Surrogate-model predictions

* Pmmn Cu₃Al(001) on an I4/mcm TlInSe₂(110) substrate: ML-estimated r2SCAN+rVV10 (remark: this method failed a lab check: work of separation) interfacial work of separation 1.3 J m-2